Sc5Nb in Cmmm / ML-r2SCAN / unscreened plasma frequency ωp from the r²SCAN functional 2.33 eV
RbSnSeS2 in P-1 / ML-r²SCAN+rVV10 (remark: without LO-TO splitting) / highest Γ-point phonon frequency 381 cm⁻¹
MnCrSbF6 in C2/c / ML-HSE06 / predicted electronic band gap 2.76 eV
ordered VGe0.25Si1.75 in I212121, No. 24, neutral point defect Vac_Si, Si-rich conditions / ML-r2SCAN / E_f 2.07 eV
PbZr0.5Hf0.5O3–LaAl0.5Y0.5O3 heterointerface on a (001) PbHf0.25Sn0.75O3 substrate / an ML model of a dielectric-dependent hybrid with spin–orbit coupling (remark: this method failed a lab check) / CBM of LaAl0.5Y0.5O3 relative to PbZr0.5Hf0.5O3 2.25 eV
P42/n Zr3Ge(110) on R-3 ZnSnF6(01-12) / ML-r²SCAN+rVV10 with HSE06 band edges (remark: this method failed a lab check) / Schottky barrier to the conduction band 0.16 eV
HfNi2Si2 contact on Ge(100) / ML-r2SCAN / γ_int 1.21 J/m^2
cubic K2SnCl6(110)/rhombohedral Si(11-20) interface / ML-r²SCAN+rVV10 with HSE06 band edges / VBM of K2SnCl6 relative to Si -3.11 eV